Estimated by a model fitted to DFT

We ran surrogate HSE06 on P on Hf's site next to Si on Hf's site in monoclinic HfO2 (remark: shallow levels aren't counted) and found that its -4/-5 ionization level above the VBM is 5.52 eV.